Surrogate-model predictions

| compound | theory | work of separation [J/m²] |
|---|---|---|
| cubic Cu(110) deposited on orthorhombic Ni3B(010) | estimated r2SCAN+rVV10 | 4.23 |